Approximate values from a learned model for real and hypothetical materials (not calculations)

According to ML-DFT-r2SCAN, Sr<sub>2</sub>ZnAu<sub>2</sub> (space group Immm) has a free-carrier plasma frequency of 4.62 eV.